Values estimated by a neural network for known or invented materials (not calculations)

With ML-r²SCAN, we obtain for NaSr2Y3Lu3 intermetallic (space group No. 71) a Poisson's ratio σ of 0.24.
Calculations on Ba3Hf4Mg6Sn2O21 (space group No. 139) with ML-r²SCAN yield a Poisson's ratio σ of 0.25.
With ML-r²SCAN, we obtain for LaIn2CuIr8Pt2 (space group No. 143) a Poisson's ratio σ of 0.33.
Calculations on TbYH2Br4 (space group No. 2) with ML-r2SCAN+rVV10 yield a Poisson's ratio σ of 0.25.
With ML-r²SCAN, we obtain for RhF2 (rhodium fluoride) (space group No. 61) a Poisson's ratio σ of 0.32.
Calculations on Nb4VGa3 intermetallic (space group No. 140) with ML-r²SCAN yield a Poisson's ratio σ of 0.28.
Calculations on Ti6PtZn intermetallic (space group No. 200) with ML-r²SCAN yield a Poisson's ratio σ of 0.32.
With ML-r2SCAN+rVV10, we obtain for TlGaAs2 (thallium gallium arsenide) (space group No. 115) a Poisson's ratio σ of 0.28.
With ML-r²SCAN, we obtain for Sc5Ta2B12 (scandium tantalum boride) (space group No. 10) a Poisson's ratio σ of 0.14.
With ML-r²SCAN, we obtain for Ru3Mn4Al intermetallic (space group No. 123) a Poisson's ratio σ of 0.27.
With ML-r²SCAN, we obtain for CrGa3Cu3WN9 (space group No. 25) a Poisson's ratio σ of 0.34.
With ML-r2SCAN+rVV10, we obtain for SiHg2GeTe3As6 (space group No. 82) a Poisson's ratio σ of 0.29.
Calculations on BaCaZnSb2 (barium calcium zinc antimonide) (space group No. 36) with ML-r2SCAN+rVV10 yield a Poisson's ratio σ of 0.23.
Calculations on YPt2GeGa (space group P4/nmm) with ML-r²SCAN yield a Poisson's ratio σ of 0.42.
Calculations on Rb2PdH4 (rubidium palladium hydride) (space group No. 139) with ML-r²SCAN yield a Poisson's ratio σ of 0.30.
With ML-r²SCAN, we obtain for Pd6BeBi2 intermetallic (space group No. 225) a Poisson's ratio σ of 0.42.